Rough figures, taken from calculations and perturbed at random.

Modelling LaOBr/MoS<sub>2</sub> bilayer (remark: this method failed a lab check: barrier for holes) with approximate r²SCAN+rVV10 with HSE06 band edges, one finds that the VBO (MoS<sub>2</sub> relative to LaOBr) is about 1.6 eV.
What does approximate hybrid DFT (HSE06) give for the migration barrier height along [1 0 1] of vanadium hopping between interstitial positions in ZrO<sub>2</sub> (#14, monoclinic, 5+ charge state)? about 1.99 eV.
Note on F migration by the vacancy mechanism in Al2O3 (C2/m, θ-phase, on O's site, paired with a vacancy of O, charge +3) (remark: The guest and the vacancy have formal charges of one sign, so they may repel, and be kept together only by the definition): migration barrier height along [0 1 0] with approximate hybrid DFT (HSE06) is 1.83 eV.
The short answer is that the approximate HSE06 (VASP, unrelaxed, k points: 2) ΔSBH for electrons for arsenic in place of germanium at site 7, coordinated to 8 Ti and 1 Si, inside the amorphous Ti<sub>0.62</sub>(Si,Ge)0.38 layer contacting the Si<sub>0.5</sub>Ge<sub>0.5</sub> substrate (sample 1) is -0.09 eV.
For Si hopping between interstitial positions in La<sub>2</sub>O<sub>3</sub> (#164, hexagonal, neutral charge state), approximate DFT (r2SCAN) gives the migration barrier ΔE<sub>m</sub> in all three dimensions (upper limit) as about 1.57 eV.
Here the E<sub>mig</sub> for 3D diffusion for diffusion of Ge-site Si via Ge vacancies in Ge (2- charge state, unpaired electrons: 2) (remark: The lowest form has the vacancy as far from the guest as the definition allows, so they may repel, and be kept together only by the definition; At the lowest form or the saddle a carrier is only weakly bound, and spreads over much of the supercell; If the spin changes on the way, to 0 unpaired electrons, the barrier in r2SCAN could be as low as 0.39 eV; If the spin changes on the way, to 0 unpaired electrons, the barrier in HSE06 could be as low as 0.41 eV) is given by approximate DFT (r2SCAN) as 0.65 eV.
Using approximate hybrid DFT (HSE06), we find that the interface segregation energy with respect to a bulk-like site in Si<sub>0.25</sub>Ge<sub>0.75</sub> for the Ge/Si<sub>0.25</sub>Ge<sub>0.75</sub>(001) heterojunction with an interfacial Ge or Si atom replaced by S (1.59×10¹⁴ atoms/cm²) (remark: the alloy is an ordered stand-in) is about -0.06 eV.
Approximate r²SCAN+rVV10 with HSE06 band edges CBO (PtTe<sub>2</sub> relative to MoSeTe) for PtTe<sub>2</sub>/MoSeTe bilayer: -0.6 eV.
The entry for diffusion of Ca-site Ti via Ca vacancies in CaF<sub>2</sub> (#225, fluorite-type, neutral charge state) records the approximate DFT (r2SCAN) E<sub>mig</sub> for 3D diffusion as about 1.81 eV.
Based on approximate hybrid DFT (HSE06), the association energy (energy released on pairing) for neutral pair from neutral constituents for the complex formed by a vacancy on the Al sublattice and an interstitial H atom in AlAs (remark: v_Al–H_i can rearrange into a lower defect; v_Al can rearrange into a lower defect) is estimated at about 2.73 eV.
For the complex formed by C replacing O and Sn replacing Hf in baddeleyite-type HfO<sub>2</sub>, we find the approximate DFT (r2SCAN) lowest obtained energy ΔE<sub>min</sub> at 4.24 Å defect spacing and charge -2, measured from the closest-pair configuration to be 0.81 eV.
[approximate hybrid DFT (HSE06)] The migration barrier height along [0 0 1] for Ta migration by the interstitial mechanism in Al2O3 (C2/m, θ-phase, charge +2, unpaired electrons: 1) is 1.66 eV.
System: Ti on Si's site next to interstitial O in 4H-SiC (P63mc); functional: approximate hybrid DFT (HSE06); association energy (energy released on pairing) for neutral pair from neutral constituents: about 0.8 eV.
With exchange and correlation described by approximate r²SCAN (Ansatz, on VASP's structure), the impurity segregation energy from the bulk for the sulfur dopant replacing silicon at film site 2, next to 5 Ti and 3 Si atoms, in sample 1 of an amorphous Ti<sub>0.50</sub>Si<sub>0.50</sub> contact to silicon is about -1.7 eV.
